Properties predicted by machine learning for real and hypothetical materials:

When vacancy-mediated antimony self-diffusion in orthorhombic NbSbO<sub>4</sub> (#52) (ion charge: 3, path: the easiest) is calculated with ML-r2SCAN on a learned potential's paths, the migration barrier is 1.66 eV. We ran ML-r2SCAN on a learned potential's paths on interstitial fluorine diffusion in hexagonal Sr<sub>5</sub>P<sub>3</sub>O<sub>12</sub>F (#176) (ion charge: -1, path: the easiest) and found that its migration barrier is 0.03 eV. When F migration by the interstitial mechanism in K9Y3Si12O32F2 (P-1) (charge: -1, path: the easiest) is calculated with ML-r2SCAN on a learned potential's paths, the migration barrier is 0.60 eV. We ran ML-HSE06 on a learned potential's paths on vacancy-mediated oxygen self-diffusion in monoclinic MoCa<sub>3</sub>O<sub>5</sub> (#4) (ion charge: -2, path: the easiest) and found that its migration barrier is 0.91 eV. When interstitial lithium diffusion in monoclinic V<sub>3</sub>LiO<sub>8</sub> (#15) (ion charge: 1, path: the easiest) is calculated with ML-HSE06 on a learned potential's paths, the migration barrier is 0.44 eV. We ran ML-r2SCAN on a learned potential's paths on B migration by the interstitial mechanism in GeB2S4 (P31c) (charge: 1, path: the easiest) and found that its migration barrier is 0.73 eV. When Zn migration by the vacancy mechanism in ZnN2 (P21/c) (charge: 2, path: the easiest) is calculated with ML-HSE06 on a learned potential's paths, the migration barrier is 1.03 eV. We ran ML-r2SCAN on a learned potential's paths on Mg migration by the vacancy mechanism in Mg6ZnIn2Ga12Si3 (I4/mmm) (path: the easiest) and found that its migration barrier is 0.76 eV. When vacancy-mediated oxygen self-diffusion in triclinic ZrHfO<sub>4</sub> (#2) (ion charge: -2, path: the easiest) is calculated with ML-r2SCAN on a learned potential's paths, the migration barrier is 0.80 eV. We ran ML-r2SCAN on a learned potential's paths on vacancy-mediated strontium self-diffusion in rhombohedral HfSr<sub>4</sub>O<sub>6</sub> (#167) (ion charge: 2, path: the easiest) and found that its migration barrier is 1.55 eV. When vacancy-mediated oxygen self-diffusion in monoclinic RhAlCa<sub>2</sub>O<sub>6</sub> (#12) (path: the easiest) is calculated with ML-r2SCAN on a learned potential's paths, the migration barrier is 1.08 eV. We ran ML-r2SCAN on a learned potential's paths on vacancy-mediated tin self-diffusion in monoclinic Sn<sub>3</sub>HfO<sub>8</sub> (#13) (ion charge: 3, path: the easiest) and found that its migration barrier is 2.50 eV.